These calculated values have been blurred a little, so none is exact

* monoclinic HfO2, interstitial H beside N substituting for O: approximate HSE06 binding energy of the +2 complex 1.21 eV